Surrogate-model predictions

- monoclinic zirconium(IV) oxide (P2₁/c, no. 14), Cu_Zr-Ge_Zr complex: surrogate hybrid DFT (HSE06) (remark: shallow levels aren't counted) acceptor ionization energy (0/−) 0.98 eV
- β-Ga2O3 (C2/m), C on O's site next to interstitial Mn: ML-predicted hybrid DFT (HSE06) (remark: shallow levels aren't counted) acceptor ionization energy (0/−) 3.82 eV
- hexagonal germanium(IV) oxide, Mg_Ge-Clᵢ complex: ML-predicted hybrid DFT (HSE06) (remark: shallow levels aren't counted) transition level (−/3−) above E_v 5.15 eV
- α-quartz SiO2 (P3221), Mg on Si's site next to Y on Si's site: ML-hybrid DFT (HSE06) (remark: shallow levels aren't counted) acceptor ionization energy (0/−) 2.6 eV